Machine-learning estimates, not calculations

| Formula | Theory | Remark | Interfacial work of separation [J m⁻²] |
|---|---|---|---|
| LuPd(100) (Pm3̄m) deposited on BaS₃(001) (P4̄2₁m) | surrogate r2SCAN+rVV10 | this method failed a lab check: work of separation | 3.83 |
| YPt₃(100) (Pm3̄m) deposited on PbTiO₃(210) (P4mm) | surrogate r2SCAN+rVV10 | this method failed a lab check: work of separation | 1.87 |
| TiN(100) (Fm3̄m) deposited on ErNiSb(110) (F4̄3m) | surrogate r2SCAN+rVV10 | this method failed a lab check: work of separation | 1.54 |
| MoC(101̄0) (P6̄m2) deposited on Cu₃Ge(100) (Pmmn) | surrogate r2SCAN+rVV10 | - | 2.89 |
| Lu₂Ti₂O₇(110) (Fd3̄m) deposited on ZrO₂(110) (Pca2₁) | surrogate r2SCAN+rVV10 | - | 2.14 |
| Ag(111) (Fm3̄m) deposited on RbI(110) (Fm3̄m) | surrogate r2SCAN+rVV10 | this method failed a lab check: work of separation | 0.39 |
| La(111) bonded to layered boron nitride-type BN(0001) | surrogate r2SCAN+rVV10 | this method failed its lab check | 0.33 |
| V(110) on Mg-ended MgB2(0001) (aluminium diboride structure) | surrogate r2SCAN+rVV10 | this method has passed no lab check, and failed one on pairs that react | 2.85 |
| P63/mmc GaS(0001) on Fm-3m K2PdCl6(111) | surrogate r2SCAN+rVV10 | - | 0.24 |
| NbRh₃(100) (Pm3̄m) deposited on InPO₄(011) (Cmcm) | surrogate r2SCAN+rVV10 | this method failed a lab check: work of separation | 2.25 |
| Si(111) (Fd3̄m) deposited on Ba₅Ta₄O₁₅(0001) (P3̄m1) | surrogate r2SCAN+rVV10 | - | 0.37 |
| Rb₂TeCl₆(110) (Fm3̄m) deposited on ThO₂(111) (Fm3̄m) | surrogate r2SCAN+rVV10 | - | 0.3 |
| C(0001) (P6₃/mmc) deposited on LaCuOSe(101) (P4/nmm) | surrogate r2SCAN+rVV10 | this method failed a lab check: work of separation | 0.36 |
| Pd(100) (Fm3̄m) deposited on PrCd(111) (Pm3̄m) | surrogate r2SCAN+rVV10 | - | 3.85 |
| Co(0001) (P6₃/mmc) deposited on LaZn₅(0001) (P6/mmm) | surrogate r2SCAN+rVV10 | - | 3.25 |
| AuSn(101̄1) (P6₃/mmc) deposited on BeO(112̄0) (P6₃mc) | surrogate r2SCAN+rVV10 | this method failed a lab check: work of separation | 0.48 |
| Ba(110) bonded to Ta-terminated TaB₂(0001) | surrogate r2SCAN+rVV10 | this method has passed no lab check, and failed one on pairs that react | 1.75 |
| Co(100) (Fm3̄m) deposited on Pt₂Si₃(101̄0) (P6₃/mmc) | surrogate r2SCAN+rVV10 | - | 3.44 |
| TbHg(100) (Pm3̄m) deposited on Ti₃AlC₂(0001) (P6₃/mmc) | surrogate r2SCAN+rVV10 | - | 3.17 |
| LaCd(111) (Pm3̄m) deposited on Ru(101̄1) (P6₃/mmc) | surrogate r2SCAN+rVV10 | - | 3.39 |
| NbP(001) (I4₁md) deposited on Ti₂Se(010) (Pnnm) | surrogate r2SCAN+rVV10 | - | 3.77 |
| PbS(111) (Fm3̄m) deposited on PbSe(100) (Fm3̄m) | surrogate r2SCAN+rVV10 | - | 0.3 |
| MgAu(100) (Pm3̄m) deposited on TiN(100) (Fm3̄m) | surrogate r2SCAN+rVV10 | - | 1.38 |
| Cu(001) bonded to CeO₂(111) | surrogate r2SCAN+rVV10 | this method failed a lab check: a work of adhesion's change between two substrates | 1.46 |